Compound & Space group & Case & Functional & Remark & Result \\
\hline
amorphous SiO$_2$/HfO$_2$ interface modified by an oxide layer of 75 at.% Yb and 25 at.% Ge on a cation basis & - & - & ML-r²SCAN & a learned potential made the glass; this method failed a lab check; the HfO2 is largely crystalline & threshold shift -0.212 V \\
Li8 Te6 Th1 & #148 & - & ML-r²SCAN+rVV10 & - & energy of formation -1.22 eV per atom \\
Cr5Al3Ge2 & P21 & (001) surface & ML-r²SCAN & - & work function 4.29 eV \\
Cd1 Ga2 S4 & #82 & - & ML-r²SCAN & - & mean lattice thermal conductivity with one isotope of each element at 300 K by the Boltzmann equation in r2SCAN 7.5 W/(m K) \\